Surrogate-model predictions for real and hypothetical materials:

zircon-type HfSiO$_4$(110)/high-temperature hexagonal BaAl$_2$O$_4$(10-10) interface, coincidence cell 2 by ML-r²SCAN+rVV10 with HSE06 band edges => valence band discontinuity ΔE$_v$ (positive if higher in the film) -0.87 eV